triclinic N<sub>15</sub>H<sub>10</sub>IFO (#2) by ML-r2SCAN+rVV10 -> formation energy per atom 0.0 eV atom⁻¹